Calculated results with some random noise added

approximate HSE06 run on alpha-SnO, complex of K on the Sn site and a K_Sn substitution finished: neutral-state association energy = 0.06 eV